V3Pd5Au in Imm2, (015) surface by ML-r²SCAN → surface formation energy 1.81 J m⁻²
a-Al0.48W0.31Ti0.21Ox by ML-r2SCAN+rVV10 (remark: a learned potential made the glass) → elastic modulus 82 GPa
Pd(001)–BeO(11−20) (wurtzite type) interface by ML-r2SCAN+rVV10 with HSE06 band edges → Schottky barrier Φn 5.65 eV
β-Al0.75In0.25GaO3/β-Al0.75In0.5Ga0.75O3 heterostructure on β-Al1.25Ga0.75O3(010) by an ML model of a dielectric-dependent hybrid + spin-orbit coupling (remark: this method failed a lab check) → valence band lineup (first layer measured from the second layer) -0.05 eV
β-AlGaO3/β-(In0.25Ga0.75)2O3 heterostructure on β-Al0.75In0.25GaO3(001) by an ML model of a dielectric-dependent hybrid + spin-orbit coupling (remark: this method failed a lab check) → conduction band lineup (second layer measured from the first layer) -1.23 eV
amorphous silicon zirconium aluminum oxynitride (Si0.38Zr0.34Al0.28O1.569N0.194) by ML-r2SCAN+rVV10 (remark: a learned potential made the glass) → formation energy E_f -3.01 eV/atom
Ba4Nb2O9 in P63/m by ML-r²SCAN → high-frequency relative permittivity 3.78
Sc3Al2Pd3 in Pm, monoclinic, (0 0 1) face by ML-PBEsol → E_vac − EF 3.81 eV
amorphous aluminum silicon oxynitride (Al0.56Si0.44O1.147N0.382) by ML-r2SCAN+rVV10 (remark: a learned potential made the glass) → elastic modulus 149 GPa
Sc4B2P in Cmcm, orthorhombic by ML-r²SCAN → bulk modulus 105 GPa
Sn(100)–Zr-terminated SrZrO3(010) (orthorhombic perovskite type) interface by ML-r2SCAN+rVV10 with HSE06 band edges → Schottky barrier Φn 1.74 eV
Ba5Mg15Mn4Cr6 in P-3m1, trigonal by ML-r²SCAN → estimated electronic band gap 0.00 eV